Estimated by a model fitted to DFT

| crystal | space group | system | functional | remark | result |
|---|---|---|---|---|---|
| 4H-SiC | - | nearest-neighbor pair of K replacing a Si atom and K in place of one Si atom | ML-predicted HSE06 | - | pair binding energy (K_Si(-2) + K_Si(-1) → K_Si–K_Si(-3)) 0.74 eV |
| wurtzite AlN | P63mc | Nb at an Al site next to a N vacancy | surrogate HSE06 | - | stabilization energy of the pair in Nb_Al(0) + v_N(+1) → Nb_Al–v_N(+1) 1.7 eV |
| β-Ga2O3 | C2/m | Be_Ga substitutional defect as a nearest neighbour of the B_Ga substitutional defect | estimated HSE06 | - | complex binding energy, B_Ga(+1) + Be_Ga(0) → B_Ga–Be_Ga(+1) 0.38 eV |
| h-BN | P63/mmc | Mn on B's site next to Ni on B's site | estimated HSE06 | - | binding energy (positive if they attract) (Mn_B(+1) + Ni_B(0) → Mn_B–Ni_B(+1)) 1.38 eV |
| fluorite CaF2 | - | nearest-neighbor pair of substitutional Y on the Ca sublattice and Cu at a Ca site | ML-HSE06 | - | binding energy for all-neutral constituents 5.92 eV |
| MoS2 | P63/mmc | P on interstitial sites with charge +3, bulk 2H | ML-predicted HSE06 | - | hopping barrier for long-range diffusion 1.44 eV |
| α-quartz SiO2 | - | Cu interstitial beside B replacing a Si atom | surrogate HSE06 | - | neutral binding energy 6.24 eV |
| corundum (Al2O3) | - | one Sn atom in place of a host Al atom and substitutional C on the O site side by side | estimated HSE06 | shallow levels aren't counted | thermodynamic -1/-3 level above the valence band 7.14 eV |
| hexagonal La2O3 | - | Ag_La-N_O pair | ML-estimated HSE06 | - | binding energy (positive if they attract) (between neutral defects) 2.95 eV |
| rutile SnO2 | - | complex of the Cu interstitial and the Na-on-Sn substitution at nearest-neighbour separation | ML-predicted HSE06 | - | fixed-charge binding energy for Na_Sn(-3) + Cu_i(+2) → Na_Sn–Cu_i(-1) 3.55 eV |
| hafnon, HfSiO4 | - | Sn atom occupying a Si site beside Sc at a Hf site | ML-predicted HSE06 | shallow levels aren't counted | transition level for +1/0 relative to the VBM 0.2 eV |
| HfZrO4 | Pc | Sr_Hf-Zr_O complex, an ordered alloy | ML-predicted HSE06 | - | association energy for Sr_Hf(-2) + Zr_O(+4) → Sr_Hf–Zr_O(+2) 2.15 eV |